Machine-learning estimates, not calculations

a film of Nb(100) (Im-3m) on Y3TaO7(010) (C2221) was studied in ML-r²SCAN+rVV10 (remark: this method failed a lab check: work of separation), where its work of separation per unit area equals 1.46 J/m2.
Within ML-r²SCAN+rVV10, a film of Al(111) (Fm-3m) on BaPdS2(110) (Cmcm) (remark: this method failed a lab check: work of separation) is found to have a work of separation per unit area of 0.7 J/m2.
a film of AlP(100) (F-43m) on Ba2HfS4(001) (I4/mmm) was studied in ML-r²SCAN+rVV10, where its work of separation per unit area equals 0.79 J/m2.
Within ML-r²SCAN+rVV10, a film of YPd3(110) (Pm-3m) on La2O2S(01-11) (P-3m1) (remark: this method failed a lab check: work of separation) is found to have a work of separation per unit area of 1.38 J/m2.
a film of NiF2(110) (P42/mnm) on Ca3SnO(110) (Pm-3m) was studied in ML-r²SCAN+rVV10, where its work of separation per unit area equals 1.2 J/m2.
Pm-3m Na3OCl(110) on Pnma GeSe(001) was studied in ML-r²SCAN+rVV10, where its work of separation per unit area equals 0.75 J/m2.
Within ML-r²SCAN+rVV10, a TiN(001) coating on scheelite-structured HfGeO4(112) (remark: this method failed a lab check: a work of adhesion's change between two substrates) is found to have an interface separation energy of 2.3 J/m2.
a film of YCu5(0001) (P6/mmm) on BaAgSb(0001) (P63/mmc) was studied in ML-r²SCAN+rVV10 (remark: this method failed a lab check: work of separation), where its work of separation per unit area equals 0.88 J/m2.
a film of ScSe(100) (Fm-3m) on ZrB12(100) (Fm-3m) was studied in ML-r²SCAN+rVV10, where its work of separation per unit area equals 2.45 J/m2.
Within ML-r²SCAN+rVV10, a film of Ir(111) (Fm-3m) on Y2GeO5(110) (C2/c) (remark: this method failed a lab check: work of separation) is found to have a work of separation per unit area of 1.68 J/m2.
Pm-3m ScPd3(100) on Im-3m Fe(110) was studied in ML-r²SCAN+rVV10, where its work of separation per unit area equals 3.79 J/m2.
Within ML-r²SCAN+rVV10, a film of MgTe2O5(001) (Pbcn) on CuI(110) (F-43m) is found to have a work of separation per unit area of 0.26 J/m2.
Within ML-r²SCAN+rVV10, a Be(0001) coating on rutile-structured IrO2(110) (remark: this method has passed no lab check, and failed one on pairs that react) is found to have an interface separation energy of 3.62 J/m2.
Within ML-r²SCAN+rVV10, Os(0001) on WSi2(101) (molybdenum disilicide structure) (remark: this method has passed no lab check, and failed one on pairs that react) is found to have an interface separation energy of 4.71 J/m2.
a film of Ni(100) (Fm-3m) on LiCl(100) (Fm-3m) was studied in ML-r²SCAN+rVV10 (remark: this method failed a lab check: work of separation), where its work of separation per unit area equals 0.56 J/m2.
Within ML-r²SCAN+rVV10, Im-3m Li(110) on I4/mmm Dy2O2Te(103) (remark: this method failed a lab check: work of separation) is found to have a work of separation per unit area of 1.32 J/m2.